Output of a DFT surrogate for real and hypothetical materials (not simulated directly).

crystal & symmetry & functional & universal anisotropy \\
\hline
Ba2Mg2Co & P4/mmm & ML-r2SCAN & 1.02 \\
HgCdTeS & R3m & ML-r²SCAN+rVV10 & 1.54 \\
ordered Hf1.5Zr0.5Ta & C2/m & ML-r2SCAN & 0.49 \\
VSe5 & C2221 & ML-r²SCAN+rVV10 & 7.9 \\
YCoRuIn & F-43m & ML-r2SCAN & 0.234 \\
EuSiAgIrF13 & I-4 & ML-r2SCAN & 2.59 \\
La5N4Cl & Immm & ML-r2SCAN & 0.127 \\
Sr2CaPd4Si3 & P-4m2 & ML-r2SCAN & 0.46 \\
Fe7Ir6Sb7 & R3 & ML-r2SCAN & 0.30 \\
Mg4IrAl3 & Pmmm & ML-r2SCAN & 3.4 \\
Hf4InSnC2 & P-6m2 & ML-r2SCAN & 0.029 \\
Ag4SeO5 & C2/c & ML-r2SCAN & 3.1 \\